compound	space group	functional	result
HfAg3RbSe4	P-43m, No. 215	ML-r²SCAN+rVV10	electron density of states mass 0.28 m_e
ScBiLaO2	Cmcm, No. 63	ML-r²SCAN	elastic constant (C33) 146 GPa
Al3Ga6Fe21Rh	P-3	ML-r²SCAN	vibrational free energy (298 K) -4 meV/atom
GeCoPdF6	P4_2nm, No. 102	ML-r²SCAN+U	distance to the next conduction band of its spin 0.02 eV